Formula & Theory & Remark & n-type Schottky barrier height [eV] \\
\hline
cubic TiN(100)/rhombohedral RbDyO$_{2}$(0001) stack & ML-r²SCAN+rVV10 with HSE06 band edges & this method failed a lab check; 4f levels left out & 4.38 \\
cubic LuMg(111)/stannite Ag$_{2}$ZnSnS$_{4}$(001) stack & ML-r²SCAN+rVV10 with HSE06 band edges & this method failed a lab check & 0.37 \\
β-Mo$_{2}$N(001)/α-Mg$_{3}$Sb$_{2}$(10$\bar{1}$1) stack & ML-r²SCAN+rVV10 with HSE06 band edges & this method failed a lab check & -0.05 \\
orthorhombic TiSi(210)/cubic CaS(100) stack & ML-r²SCAN+rVV10 with HSE06 band edges & this method failed a lab check & 1.10 \\
L10 NbIr(110)/cubic ZnSe(100) stack & ML-r²SCAN+rVV10 with HSE06 band edges & this method failed a lab check & 1.40 \\
Fd-3m ZrMo2(111) on Fdd2 PtF4(010) & ML-r²SCAN+rVV10 with HSE06 band edges & this method failed a lab check & 1.31 \\
Pm-3m ScPt3(100) on Pnnm RuSb2(101) & ML-r²SCAN+rVV10 with HSE06 band edges & this method failed a lab check & 0.27 \\
Cmce Ga(001) on Pnma Cd2GeAs4(100), fit 3 & ML-r²SCAN+rVV10 with HSE06 band edges & this method failed a lab check & 0.59 \\
orthorhombic CrB(111)/cubic LiBr(100) stack & ML-r²SCAN+rVV10 with HSE06 band edges & this method failed a lab check & 3.27 \\
I4/mcm Mo5Si3(101) on F-43m BeSe(110) & ML-r²SCAN+rVV10 with HSE06 band edges & this method failed a lab check & 1.45 \\
bcc Ta(110)/tetragonal NiSi$_{3}$P$_{4}$(100) stack & ML-r²SCAN+rVV10 with HSE06 band edges & this method failed a lab check & 0.50 \\
cubic La(111)/cubic MgS(100) stack & ML-r²SCAN+rVV10 with HSE06 band edges & this method failed a lab check & 0.49 \\